Estimated by a model fitted to DFT

crystal, theory, remark, ideal work of separation (W_sep) [J/m^2]
V6Si5(010)/ScNi2(100), surrogate r2SCAN+rVV10, -, 3.99
Fm-3m Co(111) on Pm-3m BaNbO3(100), surrogate r2SCAN+rVV10, -, 2.43
V3B2(100)/Be(10-11), surrogate r2SCAN+rVV10, -, 4.54
LaGa2(10-12)/CuPN2(101), surrogate r2SCAN+rVV10, this method failed a lab check: work of separation, 3.27
monoclinic MoO2(10-1)/Hf3Ge2(110), surrogate r2SCAN+rVV10, -, 3.86
MgV2O6(001)/Y2GeO5(20-1), surrogate r2SCAN+rVV10, -, 1.12
BaAg2(121)/Er(0001), surrogate r2SCAN+rVV10, -, 1.76
Pmmn Cu3Al(100) on P-3c1 Mg4Nb2O9(0001), surrogate r2SCAN+rVV10, this method failed a lab check: work of separation, 0.84
R-3m LaCuO2(01-12) on R-3 CaSnO3(01-12), surrogate r2SCAN+rVV10, -, 1.1
MoGe2(101)/Ta(110), surrogate r2SCAN+rVV10, -, 4.11
NdZn(110)/MgCN2(11-20), surrogate r2SCAN+rVV10, this method failed a lab check: work of separation, 1.11
NiSi3P4(100)/RbCl(100), surrogate r2SCAN+rVV10, -, 0.21